These calculated values have been blurred a little, so none is exact.

With approximate HSE06, the complex binding energy (energy cost of separating the pair) for neutral defects for the Ga_Ge-Sb_Ge complex in germanium-I is 0.90 eV.
The approximate HSE06 data give the complex binding energy (energy cost of separating the pair) for neutral defects for the Ta_Sn-Hᵢ complex in tetragonal rutile tin dioxide as about -0.80 eV.
Approximate HSE06 predicts the complex binding energy (energy cost of separating the pair) for neutral defects for the Sn_Si-Naᵢ complex in alpha-quartz silica (P3₂21) to be about 2.9 eV.
Entry for the Hf_Ge-Va_Ge complex in α-quartz germanium dioxide (remark: v_Ge can rearrange into a lower defect): approximate HSE06 complex binding energy (energy cost of separating the pair) for neutral defects = about 1.79 eV.
For a system consisting of B on Si's site next to Mg on Si's site in 4H-SiC (P63mc) (remark: B_Si–Mg_Si can rearrange into a lower defect), the approximate HSE06 complex binding energy (energy cost of separating the pair) for neutral defects is 0.7 eV.
This section concerns Y on Hf's site next to a vacancy of O in HfZrO4 (Pc, an ordered alloy), whose complex binding energy (energy cost of separating the pair) for neutral defects in approximate HSE06 is about 3.90 eV.
Next is the As_Si-S_C complex in 4H-silicon carbide (P6₃mc), where approximate HSE06 puts the complex binding energy (energy cost of separating the pair) for neutral defects at 0.85 eV.
